Surrogate-model predictions

According to ML-predicted r²SCAN, diffusion of interstitial N in 4H-silicon carbide (P63mc, No. 186) (q = +3) has a migration barrier of 1.74 eV.